Machine-learning estimates, not calculations

compound  method  work of separation [J/m²]
Im-3m W(110) on Fd-3m TiW(111) [bcc (111)]  ML-predicted r2SCAN+rVV10  4.94
BaCu2S2(001) (Pnma)/RbTmO2(10-14) (R-3m)  ML-predicted r2SCAN+rVV10  1.02
NbAu2(11-20) (P6/mmm)/Mo3Si(110) (Pm-3n)  ML-predicted r2SCAN+rVV10  4.21
TmMg(110) (Pm-3m)/Cu(110) (Fm-3m)  ML-predicted r2SCAN+rVV10  3